# Estimates from a network trained on simulations (not first-principles results)

With ML-r2SCAN, we obtain for Mo2Ir3Hf (No. 194) a free-carrier plasma frequency of 3.69 eV.
Calculations on the lithium zinc antimonide(11-20) surface (No. 186) with ML-r2SCAN yield a r²SCAN adsorption energy of OH of -0.82 eV.
Calculations on HgBeS2 (I-42d) with ML-r2SCANh yield a low-frequency dielectric constant of 13.5.
With ML-r2SCAN, we obtain for an amorphous SiO2/HfO2 stack with a layer of zirconium oxide at a cation areal density of 10.9×10¹⁴ cm⁻² (remark: a learned potential made the glass; this method failed a lab check; the HfO2 is largely crystalline) a Vth shift of -0.091 V.